Compound; Symmetry; Method; Bulk resistivity at room temperature [μΩ-cm]
Ra4Ir2O9; P-3m1; ML-DFT-r2SCAN; 123
Nb4FeSi; P4/mcc; ML-DFT-r2SCAN; 129
AcMgPt2; P63/mmc; ML-DFT-r2SCAN; 17
Rb3In6Ag12Sn; Cmcm; ML-DFT-r2SCAN; 48
V2MnH; I-4m2; ML-DFT-r2SCAN; 19
Sr2Ga2Ag; Fdd2; ML-DFT-r2SCAN; 84
Sc4GaNi4W21; Cm; ML-PBEsol+SOC; 67
K3Rb3YScU4S12; Pmmn; ML-DFT-r2SCAN; 77
cobalt(II) telluride; P3m1; ML-PBEsol+SOC; 39
K2Nb2Ni3W; P21/m; ML-DFT-PBEsol; 64
Ca4Ga2Si3Pd2Au; Cmm2; ML-DFT-PBEsol; 31
Y28Zn5Si22Pt6; R-3m; ML-PBEsol+SOC; 128
Ca4Ga15SiRh2; C2/m; ML-DFT-r2SCAN; 38
HfB4Ag8; Pnnm; ML-DFT-PBEsol; 18
Ba2Mg2ZnCu; F-43m; ML-DFT-r2SCAN; 64
Rb5Ag42; P4/mmm; ML-DFT-r2SCAN; 9